Estimates, from a fitted model

For each compound: ML-estimated Debye temperature θ_D [K]; ML-estimated energy of formation [eV per atom]; ML-estimated Young's modulus [GPa]
Si(FeGe)6, 440 -0.14 205
Ba₂Cu₂Ni(TeO)₂, 200 -1.40 75
Tl₀.₀₂TePb₀.₉₈, 170 -0.36 59
ErMo2Ir2Si, 320 -0.65 243
Ga3Ge, 280 -0.06 78
Bi0.87Na0.13FeO3, 330 -1.52 116
O₄Tm₂Zn, 390 -3.33 166
Sr8Mn2FeO8, 340 -2.50 101
La0.9Yb0.1Ag0.97Sb2, 250 -0.79 87
CaGeAs2 (I-42d), 230 -0.59 47.7
DyH4P5O8, 330 -1.91 42.0
TlSb₂ (P6/mmm, #191), 130 -0.03 37.5
Fe₀.₉₂Cr₁.₈₅Lu₀.₁₅S₄ (Fd-3m, #227), 360 -0.81 96
LiCrCdSb₃, 200 -0.20 52
Co₁.₃As₀.₇, 350 -0.20 163
CaPt2As2, 210 -0.76 69
Ho₀.₉₉Er₀.₀₁Ni₀.₉₂Sb, 320 -0.98 144
InSiPt5, 260 -0.54 205
Co₃BAsO₇, 450 -1.67 115
Ni₀.₉₇₇₂Mn₀.₀₂₂₈, 460 -0.02 219
Mn₂Zn₂Cr₄GeS₁₂, 340 -0.90 88
Nb₄NiB, 450 -0.35 289
CuZnPSe4, 240 -0.39 59
FeVH3, 660 -0.16 218